Rough figures, taken from calculations and perturbed at random.

The approximate r2SCAN electron barrier from GaN into In<sub>0.25</sub>Ga<sub>0.75</sub>N for the interface of In0.25Ga0.75N on GaN(0001) is about -0.65 eV.
The electron barrier from GaN into Al<sub>0.25</sub>Ga<sub>0.75</sub>N for the junction between the Al<sub>0.25</sub>Ga<sub>0.75</sub>N layer and the underlying (0001)-oriented GaN, according to approximate r2SCAN, is 0.40 eV.
The approximate HSE06 value of the electron barrier from In<sub>0.5</sub>Ga<sub>0.5</sub>P into In<sub>0.5</sub>Al<sub>0.5</sub>P for the junction between the In<sub>0.5</sub>Al<sub>0.5</sub>P layer and the underlying (001)-oriented In<sub>0.5</sub>Ga<sub>0.5</sub>P is about 0.1 eV.
When the interface of germanium grown on (001) silicon is treated with approximate HSE06, the electron barrier from Si into Ge is about 0.21 eV.
Next is the interface of In0.5Ga0.5P on GaAs(001), where approximate HSE06 puts the electron barrier from GaAs into In<sub>0.5</sub>Ga<sub>0.5</sub>P at about 0.21 eV.
In the approximate r2SCAN description of the junction between the Al<sub>0.25</sub>Ga<sub>0.75</sub>As layer and the underlying (001)-oriented GaAs, the electron barrier from GaAs into Al<sub>0.25</sub>Ga<sub>0.75</sub>As is 0.19 eV.
For the interface of AlAs on GaAs(001), we find the approximate r2SCAN electron barrier from GaAs into AlAs to be 0.36 eV.
The electron barrier from Si<sub>0.25</sub>Ge<sub>0.75</sub> into Ge for the interface of Ge on Si0.25Ge0.75(001) (remark: the alloy is an ordered stand-in), according to approximate HSE06, is about 0.05 eV.
The approximate HSE06 data give the electron barrier from Si into Si<sub>0.75</sub>Ge<sub>0.25</sub> for the interface of Si<sub>0.75</sub>Ge<sub>0.25</sub> grown on (001) silicon (remark: the alloy is an ordered stand-in) as -0.01 eV.
Modelling the interface of Si<sub>0.5</sub>Ge<sub>0.5</sub> grown on (001) germanium (remark: the alloy is an ordered stand-in) with approximate HSE06, one finds that the electron barrier from Ge into Si<sub>0.5</sub>Ge<sub>0.5</sub> is about -0.27 eV.
The approximate r2SCAN data give the electron barrier from Si into Si<sub>0.5</sub>Ge<sub>0.5</sub> for the interface of Si<sub>0.5</sub>Ge<sub>0.5</sub> grown on (001) silicon (remark: the alloy is an ordered stand-in) as 0.19 eV.
This section concerns the interface of GaAs grown on (110) germanium, whose electron barrier from Ge into GaAs in approximate r2SCAN is about 0.09 eV.
For the interface of Si<sub>0.5</sub>Ge<sub>0.5</sub> grown on (111) silicon (remark: the alloy is an ordered stand-in), approximate r2SCAN gives the electron barrier from Si into Si<sub>0.5</sub>Ge<sub>0.5</sub> as about 0.20 eV.
For reference, the approximate HSE06 electron barrier from GaSb into InAs for the junction between the InAs layer and the underlying (001)-oriented GaSb is -0.83 eV.
